Estimates, from a fitted model

# ML-estimated energy of formation [eV/atom]; ML-estimated Debye temperature [K]; ML-estimated bulk modulus [gigapascals]
GeSb2 (space group Pbam): -0.03 203 31
Nd3ZnSiSe6Cl3: -1.77 220 45
Sr2Li3Ta2Mn3O19: -2.21 375 65
InIr: -0.20 228 180
HfFe (space group Pm-3m): -0.29 371 160
Ca9Si2O13: -3.37 575 110
Nd2W2O7: -2.86 410 160
Ce5Ir3: -0.72 151 70
NTaO4: -1.61 284 47
Hf2Ir: -0.78 185 150
KAg9Te5: -0.23 138 44
Ni2CoGa (space group Pm-3m): -0.26 385 180
SrFCl0.79Br0.21: -3.56 293 55
Ce0.78La0.22O1.885: -3.80 437 180
CaZnC2O6: -2.10 513 100
Na2PdF6: -2.23 304 33